Learned estimates of DFT results for possibly hypothetical materials (not calculations)

ML-r²SCAN+rVV10 gives In4RhSe3 in P63/mmc a predicted band gap Eg of 0.00 eV.

ML-r²SCAN+rVV10 gives the FeSe2(010) [Pnnm]/La2SiO5(100) [P21/c] interface (remark: this method failed a lab check) a work per unit area to separate the interface into two free surfaces of 0.51 J m-2.